Estimated by a model fitted to DFT

crystal, space group, system, functional, remark, result
4H-SiC, P63mc, "Ge on C's site next to vanadium (V, which isn't a vacancy) on Si's site", ML-estimated HSE, -, binding energy E_b for Ge_C^× + vanadium_Si^× → (Ge_C-vanadium_Si)^× (positive if bound) 0.56 eV
alpha-Al2O3, R-3c, Sc_Al-V_Al pair, surrogate HSE06, -, pair binding energy (Sc_Al(0) + v_Al(+2) → Sc_Al–v_Al(+2)) 0.32 eV
cubic diamond (C), -, As on C's site next to interstitial O, ML-estimated HSE06, -, binding energy (positive if they attract) (Fermi level at the conduction band's bottom) 2.71 eV
diamond cubic Si, -, F on Si's site next to interstitial Si, estimated HSE06, shallow levels aren't counted, transition level above valence band (+1/0) 0.77 eV
HfZrO4, Pc, "Cd on Hf's site next to Mn on Zr's site, an ordered alloy", surrogate HSE06, -, complex binding energy with E_F at the conduction band's bottom -0.81 eV
monoclinic ZrO2, -, As on O's site next to interstitial Co, surrogate HSE06, shallow levels aren't counted, position of the +6/+5 level above the VBM 1.48 eV
BAs, -, "N_i in charge state 0, zinc-blende", surrogate HSE06, -, migration energy 1.57 eV
HfO2, Pca21, "Y_Hf bound to a nearest-neighbour Hf vacancy carrying total charge -5, polar orthorhombic", ML-r2SCAN, -, hopping barrier for long-range diffusion 2.68 eV
zinc-blende SiGe, F-43m, "Na_i-O_i pair, an ordered alloy", estimated HSE06, -, charge-conserving binding energy for Na_i(+1) + O_i(0) → Na_i–O_i(+1) 0.33 eV
GaN, P63mc, "interstitially diffusing Cu [+2], wurtzite", ML-r2SCAN, -, diffusion barrier 0.83 eV
periclase (MgO), -, nearest-neighbor pair of P on the Mg site and F at an O site, ML-predicted HSE06, -, binding energy of the pair in charge state 0 1.26 eV
α-quartz SiO2, -, "extra, interstitial Na atom beside substitutional P on the Si sublattice", ML-HSE06, -, neutral binding energy 3.72 eV
bromellite (BeO), -, 1NN complex of one F atom in place of a host O atom with C at an interstitial site, ML-HSE06, -, binding energy of the -1 complex 3.61 eV
zinc-blende GaAs, -, Cu_Ga-Mg_Ga pair, estimated HSE06, -, binding energy evaluated at the valence band's top 0.16 eV
wurtzite ZnO, P63mc, Sn_Zn-Zn_i complex, surrogate HSE06, shallow levels aren't counted, charge transition level (+4/+2) below the conduction band minimum 1.08 eV
hexagonal La2O3, P-3m1, nearest-neighbor pair of an As_La substitution and an Al_La substitution, estimated HSE06, shallow levels aren't counted, transition level for +2/0 relative to the VBM 2.62 eV
cuprite Cu2O, -, extra Na atom between lattice sites with the Ca_Cu substitutional defect as its nearest neighbour, surrogate HSE06, -, binding energy of the neutral pair 1.21 eV
β-Ga2O3, -, single Br atom replacing O next to one Sr atom in place of a host Ga atom, ML-estimated HSE06, shallow levels aren't counted, depth of the +2/+1 level below the CBM 3.67 eV
fluorite CeO2, -, Sb_Ce substitutional defect with a single Si atom replacing Ce as its nearest neighbour, surrogate HSE06, shallow levels aren't counted, E_C − ε(+2/+1) 2.8 eV
rutile GeO2, -, As replacing an O atom next to a Zn atom occupying a Ge site, ML-HSE06, -, defect-pair binding energy for As_O(-1) + Zn_Ge(-2) → As_O–Zn_Ge(-3) -0.76 eV
Si2N2O, Cmc21, "vanadium migration by the interstitial mechanism, orthorhombic, charge +3", ML-predicted r2SCAN, -, migration barrier 0.89 eV
anatase TiO2, -, complex of substitutional Ge on the Ti sublattice and a Sr_Ti substitution, ML-HSE06, -, binding energy (positive if they attract) (Ge_Ti(0) + Sr_Ti(+1) → Ge_Ti–Sr_Ti(+1)) 0.41 eV
β-Si3N4, -, Zr_Si-Fe_i complex, ML-predicted HSE06, shallow levels aren't counted, distance of the +2/+1 level below the conduction band 5.11 eV
bulk hexagonal BN, -, Nb at a B site paired with an O atom occupying a N site, estimated HSE06, -, binding energy (attraction positive) for Nb_B(-2) + O_N(0) → Nb_B–O_N(-2) 3.69 eV